compound & symmetry & case & method & remark & result \\
\hline
(101̄0)-oriented hexagonal LiGaO₂ surface & P6₃/mmc, hexagonal & - & ML-r2SCAN meta-GGA & - & ionization potential 5.91 eV \\
Mg3Be4ON4 & R-3m & (10-11) surface & an ML model of the study of adsorption in HSE06 (starting from r2SCAN's structures) & - & adsorption energy of H by HSE06 0.86 eV \\
Ti₂AlC on an AlGaN₂ (0001) substrate & - & - & ML-r2SCAN with HSE06 band edges & this method failed a lab check & electron barrier 1.71 eV \\
(110)-oriented orthorhombic ordered Cs₀.₅K₁.₅Te surface & Pmc2₁, orthorhombic & - & an ML model of the study of adsorption in HSE06+D4 (starting from r2SCAN+rVV10's structures) & - & adsorption energy of CO by HSE06+D4 -0.24 eV \\
amorphous Mg55Ba45 oxynitride with 41% N & - & - & ML-r2SCAN+rVV10 & a learned potential made the glass & formation energy -1.85 eV/atom \\
hexagonal RbNiBr₃ & P6₃/mmc, hexagonal & - & ML-r2SCAN+U+rVV10 & - & mean electron mass 7.5 electron masses \\
Ba6Tl6I11 & C2/m & - & ML-r2SCAN+rVV10 & - & energy of formation -1.43 eV per atom \\
a-(Al₂O₃)₀.₅₇₅(SrO)₀.₃₃₁(SiO₂)₀.₀₉₄ & - & - & ML-r2SCAN+rVV10 & a learned potential made the glass & formation energy -3.25 eV/atom \\
orthorhombic Mg₃H₄O & Cmcm, orthorhombic & - & ML-r2SCAN+rVV10 & - & predicted band gap 4.60 eV \\
cobalt containing dissolved thallium at 800 kelvin & - & - & ML-r2SCAN meta-GGA & - & free energy of segregation to grain boundaries -0.91 eV \\
Pt2Sn3 on 4H-SiC(000-1) & - & - & ML-r2SCAN with HSE06 band edges & this method failed a lab check & electron barrier 1.23 eV \\
tetragonal Ca₄LaZn₅ & P4/mmm, tetragonal & - & ML-DFT (PBEsol) & - & bulk modulus 40.1 GPa \\
(102)-oriented tetragonal La₁₈Th₉VN₂₉ surface & P4₂/mmc, tetragonal & - & ML-r2SCAN meta-GGA & - & surface energy 1.00 J/m² \\
(107)-oriented orthorhombic EuTi₆O₄N₄ surface & Pmmn, orthorhombic & - & ML-RPBE & - & adsorption energy of CO by RPBE -0.94 eV \\
Pr3Sn3Sb3TeO20 & P-1 & - & ML-r2SCAN meta-GGA & without LO-TO splitting & top optical phonon 771 cm⁻¹ \\
orthorhombic Cu₂MgSiSe₂S₂ & Fmm2, orthorhombic & substitutional vanadium on the magnesium site & ML-r2SCAN with HSE06 band edges & further charges may be stable & transition level above valence band (+1/0) 0.59 eV \\
a-Y₀.₄₇Sc₀.₂₈Hf₀.₁₆Si₀.₀₉O₀.₆₅N₀.₆₅ & - & - & ML-r2SCAN+rVV10 & a learned potential made the glass & Young's modulus 126 GPa \\
ScRu on InAs(110) & - & - & ML-r2SCAN with HSE06 band edges & this method failed a lab check & electron barrier -0.55 eV \\
a-Si₀.₇₈Ge₀.₂₂O₀.₂₇N₁.₁₅₃ & - & - & ML-r2SCAN+rVV10 & a learned potential made the glass & density 3.36 g/cm³ \\
(001)-oriented tetragonal Ge₇Mg surface & P4/nmm, tetragonal & - & ML-r2SCAN meta-GGA & - & surface energy 0.78 J/m² \\
Sr6ScY(BO3)6 & R-3 & (11-20) surface & ML-r2SCAN meta-GGA & - & ionization potential 3.95 eV \\
monoclinic C₁₃H₁₉ClO₃ & P2₁, monoclinic & - & ML-r2SCAN+rVV10 & - & energy of formation -0.25 eV per atom \\
(110)-oriented orthorhombic Zr₃Sc₆Ta₁₆Ti₆Si₁₉ surface & I222, orthorhombic & - & ML-r2SCAN meta-GGA & - & work function 4.13 eV \\
stack of two CaBr₂ monolayers & - & - & ML-r2SCAN+rVV10 & this method failed a lab check & work of separation 0.173 J/m² \\